Approximate values from a learned model for known or invented materials (not first-principles results).

[an ML model of a learned potential] amorphous Si-Ta-La-O-N (cation ratio Si:Ta:La = 63:25:12, N/(N+O) = 0.35): mass density (ρ) = 4.63 g/cm^3
[an ML model of a learned potential] amorphous Al–Ge–As–Se–S (6 at.% Al, 16 at.% Ge, 9 at.% As, 19 at.% Se and 50 at.% S): mass density (ρ) = 2.92 g/cm^3
[an ML model of a learned potential] amorphous As7Te93: mass density (ρ) = 5.83 g/cm^3
[an ML model of a learned potential] amorphous YAlSiScOx (Y:Al:Si:Sc = 46:35:11:8): mass density (ρ) = 4.09 g/cm^3
[an ML model of a learned potential] amorphous Si–As–Sb (17 at.% Si, 65 at.% As and 18 at.% Sb): mass density (ρ) = 4.61 g/cm^3
[an ML model of a learned potential] amorphous Ge15Sb31Te35Se19: mass density (ρ) = 5.55 g/cm^3
[an ML model of a learned potential] amorphous Si-Y-O-N (cation ratio Si:Y = 91:9, N/(N+O) = 0.06): mass density (ρ) = 2.49 g/cm^3
[an ML model of a learned potential] amorphous Ge–As–S (11 at.% Ge, 23 at.% As and 66 at.% S): mass density (ρ) = 2.68 g/cm^3
[an ML model of a learned potential] amorphous Si-Sc-Al-O-N (cation ratio Si:Sc:Al = 51:26:23, N/(N+O) = 0.3): mass density (ρ) = 2.99 g/cm^3
[an ML model of a learned potential] amorphous Si-Ta-Al-O-N (cation ratio Si:Ta:Al = 56:23:21, N/(N+O) = 0.33): mass density (ρ) = 4.08 g/cm^3
[an ML model of a learned potential] amorphous Ge–Sb–Te–S (21 at.% Ge, 53 at.% Sb, 17 at.% Te and 9 at.% S): mass density (ρ) = 5.62 g/cm^3
[an ML model of a learned potential] amorphous Ge-Ta-O-N (cation ratio Ge:Ta = 65:35, N/(N+O) = 0.26): mass density (ρ) = 5.17 g/cm^3
[an ML model of a learned potential] amorphous SrGeAlOx (Sr:Ge:Al = 61:24:15): mass density (ρ) = 4.13 g/cm^3
[an ML model of a learned potential] amorphous As37Sb16Si10Te29Se8: mass density (ρ) = 4.99 g/cm^3
[an ML model of a learned potential] amorphous LaMgYOx (La:Mg:Y = 64:21:15): mass density (ρ) = 5.37 g/cm^3
[an ML model of a learned potential] amorphous Ti-doped SiO₂ (4 cation % Ti): mass density (ρ) = 2.17 g/cm^3
[an ML model of a learned potential] amorphous As54Sr46 oxide: mass density (ρ) = 4.15 g/cm^3
[an ML model of a learned potential] amorphous Se66La20Al14 oxide: mass density (ρ) = 4.04 g/cm^3
[an ML model of a learned potential] amorphous Ge–Sb–Se (5 at.% Ge, 44 at.% Sb and 51 at.% Se): mass density (ρ) = 5.24 g/cm^3
[an ML model of a learned potential] amorphous Ge–Te (42 at.% Ge and 58 at.% Te): mass density (ρ) = 5.45 g/cm^3
[an ML model of a learned potential] amorphous Ge–As–Se–S (20 at.% Ge, 23 at.% As, 32 at.% Se and 25 at.% S): mass density (ρ) = 3.63 g/cm^3
[an ML model of a learned potential] amorphous As–Sb–Se (39 at.% As, 26 at.% Sb and 35 at.% Se): mass density (ρ) = 4.99 g/cm^3
[an ML model of a learned potential] amorphous Ge-La-Sc-O-N (cation ratio Ge:La:Sc = 54:39:7, N/(N+O) = 0.28): mass density (ρ) = 5.10 g/cm^3
[an ML model of a learned potential] amorphous MgAlTaSiOx (Mg:Al:Ta:Si = 48:25:19:8): mass density (ρ) = 4.34 g/cm^3
[an ML model of a learned potential] amorphous Ge–As–S (25 at.% Ge, 18 at.% As and 57 at.% S): mass density (ρ) = 2.95 g/cm^3
[an ML model of a learned potential] amorphous SiAlMgOx (Si:Al:Mg = 55:27:18): mass density (ρ) = 2.46 g/cm^3
[an ML model of a learned potential] amorphous Si-Ta-O-N (cation ratio Si:Ta = 77:23, N/(N+O) = 0.16): mass density (ρ) = 3.56 g/cm^3
[an ML model of a learned potential] amorphous TiSrSiOx (Ti:Sr:Si = 50:45:5): mass density (ρ) = 4.25 g/cm^3
[an ML model of a learned potential] amorphous Si–As–Se–S (17 at.% Si, 33 at.% As, 26 at.% Se and 24 at.% S): mass density (ρ) = 3.13 g/cm^3
[an ML model of a learned potential] amorphous As14Ge5Si7S74: mass density (ρ) = 2.26 g/cm^3
[an ML model of a learned potential] amorphous Ge27Si7Sb10Se56: mass density (ρ) = 4.44 g/cm^3
[an ML model of a learned potential] amorphous GaMgTiOx (Ga:Mg:Ti = 48:40:12): mass density (ρ) = 3.85 g/cm^3